Estimated by a model fitted to DFT

Crystal, Space group, Case, Functional, Remark, Result
wurtzite GaN, P63mc, nearest-neighbor pair of Ca at a Ga site and substitutional C on the Ga sublattice, ML-predicted HSE06, -, binding energy (Fermi level at the valence band's top) 1.33 eV
4H-SiC, P63mc, complex of S replacing a C atom and a Li_i interstitial, estimated HSE06, shallow levels aren't counted, transition level below conduction band (+3/+1) 1.44 eV
diamond cubic Si, Fd-3m, Ag on Si's site next to interstitial Ni, ML-predicted HSE06, -, binding energy at E_F = the conduction band's bottom 0.87 eV
HfZrO4, Pc, "K at a Zr site paired with the Hf vacancy, an ordered alloy", surrogate HSE06, -, binding energy (positive if they attract) (between neutral defects) 2.36 eV
ZnO, -, "interstitial Fe with charge +2, wurtzite", ML-r2SCAN, -, hopping barrier for long-range diffusion 0.95 eV
monoclinic ZrO2, P21/c, complex of a Cl interstitial and a Co interstitial, estimated HSE06, -, equilibrium binding energy at mid-gap 0.41 eV
ZrSiO4, I41/amd, complex of Ca in place of one Zr atom and a P_Si substitution, ML-predicted HSE06, -, binding energy of the +2 complex 0.05 eV
orthorhombic Si2N2O, -, N substituting for O beside La on the Si site, estimated HSE06, shallow levels aren't counted, ε(0/-1) referenced to the valence band edge 2.41 eV
monoclinic HfO2, -, complex of a Si atom occupying a Hf site and a Li_i interstitial, surrogate HSE06, -, binding energy at E_F = the host's own trapped hole's level 0.3 eV
BeO, P63mc, "P migration by the interstitial mechanism, wurtzite, charge +3", ML-HSE06, -, migration barrier 2.24 eV
wurtzite AlN, -, complex of interstitial H and a N interstitial, estimated HSE06, -, energy released by the reaction H_i(-1) + N_i(-1) → H_i–N_i(-2) 0.43 eV
theta-aluminium oxide, -, Li at the Al position neighboring interstitial vanadium, ML-hybrid DFT (HSE06), -, binding energy (positive if they attract) (Li_Al(-2) + vanadium_i(0) → Li_Al–vanadium_i(-2)) 0.61 eV
α-quartz SiO2, -, 1NN complex of Li at an interstitial site with an extra O atom between lattice sites, ML-predicted HSE06, -, binding energy (positive if they attract) (between neutral defects) 4.97 eV
zinc-blende ZnSe, F-43m, Br at a site normally held by Se adjacent to Ca at a site normally held by Zn, surrogate HSE06, -, fixed-charge binding energy for Br_Se(+1) + Ca_Zn(0) → Br_Se–Ca_Zn(+1) 0.19 eV
diamond-cubic Ge, Fd-3m, "N on Ge's site next to vanadium (V, which isn't a vacancy) on Ge's site", estimated HSE06, -, binding energy (positive if they attract) (N_Ge(0) + vanadium_Ge(-1) → N_Ge–vanadium_Ge(-1)) 1.22 eV
rutile GeO2, -, Li_Ge-P_O pair, estimated HSE06, -, binding energy (positive if they attract) (Li_Ge(-3) + P_O(0) → Li_Ge–P_O(-3)) 0.46 eV
β-Si3N4, -, V_N defect next to Sn occupying one Si site, surrogate HSE06, shallow levels aren't counted, +1/0 charge-state transition energy above the VBM 2.56 eV
hexagonal La2O3, -, Ni on La's site next to Y on La's site, estimated HSE06, shallow levels aren't counted, -2/-3 level below the conduction band minimum 0.99 eV
LiTaO3, R3c, "S_O-V_O pair in the +2 charge state, rhombohedral", surrogate HSE06, -, hopping barrier for long-range diffusion 2.01 eV
h-BN, -, nearest-neighbor pair of niobium on the boron site and niobium on the boron site, ML-predicted HSE06, -, binding energy in the neutral charge state 1.4 eV
tetragonal SrTiO3, I4/mcm, nearest-neighbour pair of the Cu_i defect and Fe substituting for Sr, surrogate HSE06, shallow levels aren't counted, +4/+3 charge-state transition energy above the VBM 0.36 eV
YF3, -, "Ta_int in charge state +5, orthorhombic", surrogate r2SCAN, -, diffusion barrier 2.54 eV